ML-r²SCAN gives a PuMnGe(001) slab in Pmn21 a work function of 3.2 eV.

ML-r²SCAN gives Np6U4C15 in P31m a formation energy of -0.3 eV/atom.

ML-r²SCAN predicts that Tl3In3C2O5 in Cmme has an estimated band gap of 0.5 eV.

ML-r2SCAN+rVV10 predicts that AgZn2GeSe4 in I-42m has a shear modulus of 13 GPa.

ML-r2SCAN+rVV10 with HSE06 band edges gives the P4/mmm TiAl(001)/Fm-3m BaF2(111) contact (remark: this method failed a lab check) an electron barrier of 1.6 eV.

ML-r2SCAN+rVV10 predicts that amorphous Ta30Zr31Ge22N17 oxide (remark: a learned potential made the glass) has a Young's modulus of 87 GPa.

ML-r²SCAN predicts that Tb3Be2In4H3S14 in P222 has a static dielectric constant of 14.

ML-DD-RSH-CAM predicts that Ga on Ge's site in Ge in Cmcm (remark: further charges may be stable) has a transition level above valence band (0/-1) of 0.0 eV.

ML-HSE predicts that PbRuF7 in P-1 has an estimated band gap of 3.1 eV.

ML-r2SCAN+rVV10 predicts that F-43m ZnSe(110) covered by Fm-3m TiN(100) (remark: this method failed a lab check) has a work of separation of 0.6 J/m².

ML-r²SCAN gives a La5Ga2Ge(100) slab in I4/mcm a work function of 2.8 eV.

ML-r²SCAN gives a single Sn ↔ Sr site swap in Sr3Fe4Sn13 in Pm-3n (charge: 0) an energy to exchange two nearby atoms of 1.0 eV.

ML-GGA-PBEsol predicts that a Ca2Ta6VO4(201) slab in C222 has a work function of 3.5 eV.

ML-r2SCAN+rVV10 with HSE06 band edges gives a F_S center in GeS2 in I-42d (remark: further charges may be stable) a transition level above valence band (0/-1) of 2.0 eV.

ML-r²SCAN gives La3Y9Cu4Ir12 in C2/m a bulk modulus of 123 GPa.

ML-r2SCAN+rVV10 gives Ag(001) on Mg-ended MgB2(0001) (aluminium diboride structure) (remark: this method failed a lab check) a work of separation of 2.2 J/m².

ML-r²SCAN predicts that Sr3Rh2O9 in R-3c (300 K) has an isotopically pure lattice thermal conductivity of 1.7 W/(m K).

ML-r2SCAN with HSE06 band edges predicts that a Mo_Yb center in BaYbSnMoO4F7 in P-1 (remark: further charges may be stable) has a transition level above valence band (0/-1) of 4.6 eV.

ML-r²SCAN predicts that VIrSi in P-62m has a bulk modulus of 226 GPa.

ML-HSE06+SOC predicts that the junction between In0.25Ga0.75As0.5625P0.4375 and AlxGa1−xAs (x = 0.8125), strained to GaP0.9375Sb0.0625 (001) (remark: this method failed a lab check) has a hole barrier from the first layer into the second of 0.3 eV.

ML-HSE gives CsMgScSe3 in P21/m an estimated band gap of 2.7 eV.

ML-r2SCAN+rVV10 predicts that Se-Sb-As glass (27 at.% Sb and 20 at.% As, balance Se) (remark: a learned potential made the glass) has a density of 5.0 g/cm³.

ML-r2SCAN+rVV10 with HSE06 band edges predicts that I41/a CaWO4(001) on Pm-3m Ca3BiN(100) has a valence offset (film less substrate) of -5.2 eV.

ML-r2SCAN+U gives Ba2Pu2O7 in Imma a shear modulus of 51 GPa.

ML-r²SCAN predicts that Sr2Ta2O7 in C2/m has an electron effective mass of 0.9 m_e.

ML-RPBE predicts that the (001) surface of PbPu2O6 in Pmma has an adsorption energy of N by RPBE of 2.9 eV.

ML-r²SCAN predicts that NbCr2/Si(111) has an interface energy of 0.3 J/m².

ML-r2SCAN+rVV10 gives Rb3Mg2CaF9 in P-3m1 an estimated band gap of 7.7 eV.

ML-r²SCAN predicts that non-crystalline Ti-Fe-Zr-Si (23 at.% Fe, 11 at.% Zr and 8 at.% Si, balance Ti) (remark: a learned potential made the glass) has a density of 5.5 g/cm³.

ML-r2SCANh predicts that Ti3N4 in C2/m has a static dielectric constant of 140.

ML-r2SCAN+rVV10 predicts that SrAg2Se2 in I41/amd has a static dielectric constant of 13.

ML-HSE06+SOC predicts that the junction between In0.3125Al0.5Ga0.1875N and AlN, strained to GaN (0001) (remark: this method failed a lab check) has an electron barrier from the first layer into the second of 1.7 eV.